Estimated by a model fitted to DFT

{"compound": "Fm-3m Cu(111) on Pmmn Cu3Al(021)", "method": "ML-predicted r²SCAN+rVV10", "W_sep [J/m^2]": 3.43}
{"compound": "FeAs₂(010) with a ferroelectric orthorhombic HfO₂(110) overlayer", "method": "ML-predicted r²SCAN+rVV10", "W_sep [J/m^2]": 0.87}
{"compound": "cubic GeTe(110) with a NdGa₂(0001) overlayer", "method": "ML-predicted r²SCAN+rVV10", "remark": "this method failed a lab check: work of separation", "W_sep [J/m^2]": 1.9}
{"compound": "RbCl(110) with a Mo(100) overlayer", "method": "ML-predicted r²SCAN+rVV10", "remark": "this method failed a lab check: work of separation", "W_sep [J/m^2]": 0.55}
{"compound": "tetragonal HfO₂(101) with a HgIn(101̄4) overlayer", "method": "ML-predicted r²SCAN+rVV10", "remark": "this method failed a lab check: work of separation", "W_sep [J/m^2]": 0.63}
{"compound": "P63/mmc Dy(0001) on Cmcm YGe(001)", "method": "ML-predicted r²SCAN+rVV10", "W_sep [J/m^2]": 2.01}
{"compound": "Rh(111)–N-terminated TaN(101̄2) (tungsten carbide type) interface", "method": "ML-predicted r²SCAN+rVV10", "remark": "this method has passed no lab check, and failed one on pairs that react", "W_sep [J/m^2]": 2.8}
{"compound": "cubic CdS(111)A with a Hf(0001) overlayer", "method": "ML-predicted r²SCAN+rVV10", "remark": "this method failed a lab check: work of separation", "W_sep [J/m^2]": 2.86}
{"compound": "Li₂PdO₂(001) with a tetragonal MoO₂(100) overlayer", "method": "ML-predicted r²SCAN+rVV10", "remark": "this method failed a lab check: work of separation", "W_sep [J/m^2]": 0.58}
{"compound": "P63/mmc NiAs(10-11) on F-43m ZnSe(110)", "method": "ML-predicted r²SCAN+rVV10", "remark": "this method failed a lab check: work of separation", "W_sep [J/m^2]": 0.43}
{"compound": "Fm-3m La(100) on Im-3m W(110)", "method": "ML-predicted r²SCAN+rVV10", "W_sep [J/m^2]": 3}
{"compound": "TiIr₃(110) with a NiAl(110) overlayer", "method": "ML-predicted r²SCAN+rVV10", "W_sep [J/m^2]": 4.84}
{"compound": "rhombohedral Ga₂O₃(011̄2) with a Pd₇Se₄(100) overlayer", "method": "ML-predicted r²SCAN+rVV10", "remark": "this method failed a lab check: work of separation", "W_sep [J/m^2]": 1.16}
{"compound": "Cmcm ZrSi(010) on Fm-3m ErAs(100)", "method": "ML-predicted r²SCAN+rVV10", "W_sep [J/m^2]": 1.38}
{"compound": "Na₃As(101̄0) with a TaAs₂(101̄) overlayer", "method": "ML-predicted r²SCAN+rVV10", "remark": "this method failed a lab check: work of separation", "W_sep [J/m^2]": 0.76}
{"compound": "Ta₃AlC₂(0001) with a LiPd(0001) overlayer", "method": "ML-predicted r²SCAN+rVV10", "W_sep [J/m^2]": 4.1}
{"compound": "Sr₄P₂O(001) with a CaCN₂(011̄2) overlayer", "method": "ML-predicted r²SCAN+rVV10", "W_sep [J/m^2]": 0.62}
{"compound": "NiCl₂(0001) with a Fe₃Si(111) overlayer", "method": "ML-predicted r²SCAN+rVV10", "remark": "this method failed a lab check: work of separation", "W_sep [J/m^2]": 0.34}
{"compound": "RbErS₂(101̄1) with a fcc Co(100) overlayer", "method": "ML-predicted r²SCAN+rVV10", "remark": "this method failed a lab check: work of separation", "W_sep [J/m^2]": 1.05}
{"compound": "Mg(0001) with a PtSn(101̄0) overlayer", "method": "ML-predicted r²SCAN+rVV10", "W_sep [J/m^2]": 1.66}
{"compound": "Pa-3 MgTe2(100) on R3m GeTe(11-20)", "method": "ML-predicted r²SCAN+rVV10", "W_sep [J/m^2]": 0.33}
{"compound": "P4/nmm SrHCl(001) on Pnma YCuS2(100)", "method": "ML-predicted r²SCAN+rVV10", "W_sep [J/m^2]": 0.48}
{"compound": "Pa-3 PdAs2(100) on Pa-3 PtAs2(100)", "method": "ML-predicted r²SCAN+rVV10", "remark": "this method failed a lab check: work of separation", "W_sep [J/m^2]": 2.06}
{"compound": "Pm-3m TbHg(100) on I4mm BaSrTi2O6(110) [perovskite (100)]", "method": "ML-predicted r²SCAN+rVV10", "remark": "this method failed a lab check: work of separation", "W_sep [J/m^2]": 2.34}